Estimates, from a fitted model

Columns: ML-estimated Debye temperature [K]; ML-estimated modulus of rigidity [GPa]; ML-estimated melting point [K]; ML-estimated highest zone-centre phonon frequency [meV]
Pd2Ni0.42C0.58 | 276 53 1350 75.5
Ge0.6Sn0.4F2 | 192 10.4 486 66.9
Hf0.92Ta0.08 | 197 44.8 2188 18.8
Ir0.59Re0.41 | 446 241 2905 23.8
HfInTiVZr (space group Im-3m) | 264 51 1630 35.1
Fe2Hf0.9Nb0.1 | 385 84 2010 43.3
Nb0.64Ta0.16CoSb | 355 73 1600 36.6
Pd0.47Au0.53 (space group Fm-3m) | 214 41.1 1465 20.6
Ni3MgN | 342 66 1372 71.1
HfZnF6 | 284 25.3 1138 80.5
Mn1.4Fe1.6Sn | 309 47.7 1346 31.8
Co0.3Au0.7 | 204 40.8 1240 24.6
CeCsTe2 | 143 12.5 1492 17.7
Na1.8Cu0.2ZnBaS4 (space group I-4) | 271 19.1 1175 48.6
Ni0.86Co0.14As2S4 | 242 17.2 811 51.5
Sn0.28Ge0.72Se | 203 16.5 811 26.9
Rb3BO3 | 210 10.8 995 141
Ni2Sr | 250 31.8 1239 29.0
Rh2MgLu2 | 228 34.0 1475 31.4
PrAs2B2Ge | 370 60 1605 91.2
LaFe3Sn2 | 298 46.8 1496 31.8
Sm26TlSb9Ru8 | 191 29.6 1392 23.2
Ge0.63Sb0.5Se8Sr4.5Y0.37 | 216 19.6 1394 35.4
Ce1.91Eu0.75Rh5La2 | 167 23.6 1328 25.1